orthorhombic KCu₂PS₄ (space group Pmn2₁) by ML-r²SCAN (remark: without LO-TO splitting) -> highest zone-center phonon frequency 538 cm⁻¹